Surrogate-model predictions for possibly hypothetical materials:

We ran ML-HSE06 on a N-on-O substitution in potassium tetrathionate [Cc] (remark: further charges may be stable) and found that its transition level above valence band (0/-1) is 2.20 eV.
When a Ga-on-Ti substitution in titanium dioxide [Pbcn] is calculated with ML-HSE06 (remark: further charges may be stable), the transition level above valence band (0/-1) is 0.62 eV.
When Bi vacancy in Zr2Rh2GaBi [I-42d] is calculated with ML-DD-RSH-CAM (remark: further charges may be stable), the transition level above valence band (0/-1) is 0.64 eV.
When Mg on Al's site in Al2(CN2)3 [R-3c] is calculated with ML-HSE06 (remark: further charges may be stable), the transition level above valence band (0/-1) is 0.51 eV.
When the H interstitial in MgLiAs [P63/mmc] is calculated with ML-DD-RSH-CAM (remark: further charges may be stable), the transition level above valence band (0/-1) is 0.84 eV.
When a Si vacancy in CaSi4O9 [P-6c2] is calculated with ML-r²SCAN with HSE06 band edges (remark: further charges may be stable), the transition level above valence band (0/-1) is 2.29 eV.
We ran ML-HSE06 on a Li-on-Zn substitution in zinc metagermanate [R-3] (remark: further charges may be stable) and found that its transition level above valence band (0/-1) is 0.58 eV.
We ran ML-r²SCAN with HSE06 band edges on a Mn-on-Ga substitution in ZnGaAsS [R3m] (remark: further charges may be stable) and found that its transition level above valence band (0/-1) is 0.38 eV.
We ran ML-DD-RSH-CAM on an O vacancy in yttrium metaborate [P-1] (remark: further charges may be stable) and found that its transition level above valence band (0/-1) is 8.20 eV.
When a Se-on-Sb substitution in SbAsS4 [C2/m] is calculated with ML-r²SCAN+rVV10 with HSE06 band edges (remark: further charges may be stable), the transition level above valence band (0/-1) is 0.58 eV.
We ran ML-HSE06 on a F-on-S substitution in Ag3NbS4 [P-43m] (remark: further charges may be stable) and found that its transition level above valence band (0/-1) is 2.07 eV.
We ran ML-HSE06 on an O-on-P substitution in Si3P4 [P-43m] (remark: further charges may be stable) and found that its transition level above valence band (0/-1) is 0.93 eV.
When interstitial N in CaPr3Si6N13 [P4bm] is calculated with ML-r²SCAN with HSE06 band edges (remark: further charges may be stable; 4f levels left out), the transition level above valence band (0/-1) is 1.88 eV.
We ran ML-HSE06 on a N-on-O substitution in phosphorus pentoxide [Pnma] (remark: further charges may be stable) and found that its transition level above valence band (0/-1) is 2.12 eV.
We ran ML-HSE06 on a vanadium antisite on the Sr site in Sr2VN3 [P-1] (remark: further charges may be stable) and found that its transition level above valence band (0/-1) is 2.38 eV.
We ran ML-r²SCAN with HSE06 band edges on W on Y's site in YOF [P4/nmm] (remark: further charges may be stable) and found that its transition level above valence band (0/-1) is 5.09 eV.